| Crystal | Space group | Method | Estimated optical absorption onset relative to Eg [eV] |
|---|---|---|---|
| CuInSrSe2O | P1 | ML-r2SCAN shifted to the HSE06 gap | 0.097 |
| C3H12INaO8P2 | P-1 | ML-r2SCAN+rVV10 shifted to the HSE06 gap | 0.107 |
| NbTaLi2S4 | P-6m2 | ML-r2SCAN shifted to the HSE06 gap | 0.859 |
| Ac2H2TeS | P-3m1 | ML-r2SCAN shifted to the HSE06 gap | 0.346 |
| Al3InSe4 | P63mc | ML-r2SCAN+rVV10 shifted to the HSE06 gap | 0.645 |
| EuCsI3 | Pnma | ML-r2SCAN+rVV10 shifted to the HSE06 gap | 0.068 |
| CdTe4H2Pd2O14 | P-1 | ML-r2SCAN+rVV10 shifted to the HSE06 gap | 0.263 |
| RbNaCaLu4O8 | Cmc21 | ML-r2SCAN shifted to the HSE06 gap | 0.290 |
| Si12H11FeNO5S | P-1 | ML-r2SCAN+rVV10 shifted to the HSE06 gap | 0.118 |
| UBaOP2 | P4/mmm | ML-r2SCAN shifted to the HSE06 gap | 0.088 |
| MoCsFr2F6 | Fm-3m | ML-r2SCAN+U shifted to the HSE06 gap | 2.655 |
| Cs2PbSe2O6 | R-3m | ML-r2SCAN shifted to the HSE06 gap+SOC | 0.421 |
| Cs12Y11Bi3Te3S24 | P21/c | ML-r2SCAN+rVV10 shifted to the HSE06 gap | 0.395 |
| ScPdCuS3 | P212121 | ML-r2SCAN shifted to the HSE06 gap | 0.132 |
| Tl3CeGd2O9 | P3m1 | ML-r2SCAN+U shifted to the HSE06 gap | 0.508 |
| MnLaCaPO6 | Pc | ML-r2SCAN+U shifted to the HSE06 gap | 0.206 |
| PaYCl6 | C2/m | ML-r2SCAN+rVV10 shifted to the HSE06 gap | 0.057 |
| Sn2CuCs6Sb4P | P-1 | ML-r2SCAN+rVV10 shifted to the HSE06 gap | 0.138 |
| NbNa2RbO4 | I-42m | ML-r2SCAN shifted to the HSE06 gap | 0.548 |
| C11H21Ta2O5Bi | P21 | ML-r2SCAN+rVV10 shifted to the HSE06 gap | 0.056 |
| ULiRbS3 | Cmcm | ML-r2SCAN+rVV10 shifted to the HSE06 gap | 0.157 |
| Ta2RuO7 | Pmmm | ML-r2SCAN+rVV10 shifted to the HSE06 gap | 0.369 |
| Y11CaLaO19 | P63mc | ML-r2SCAN shifted to the HSE06 gap | 0.270 |
| PaKCsCl6 | P-31c | ML-r2SCAN+rVV10 shifted to the HSE06 gap | 2.002 |
| CsCeAgBr4Cl2 | P-31c | ML-r2SCAN+rVV10 shifted to the HSE06 gap | 0.096 |
| GaS2 | Pa-3 | ML-r2SCAN shifted to the HSE06 gap | 0.480 |
| ScAuSrTe3 | P21/m | ML-r2SCAN+rVV10 shifted to the HSE06 gap | 0.362 |
| Cd2SrN2 | P-3m1 | ML-r2SCAN shifted to the HSE06 gap | 0.008 |
| Pb2Rb2Se3 | C2/m | ML-r2SCAN+rVV10 shifted to the HSE06 gap | 0.216 |
| CuCo30VO32 | Pmmm | ML-r2SCAN+U shifted to the HSE06 gap | 0.403 |
| KTh2As3O12 | R-3c | ML-r2SCAN shifted to the HSE06 gap | 0.613 |
| ZrNa3F7 | Cm | ML-r2SCAN shifted to the HSE06 gap | 0.175 |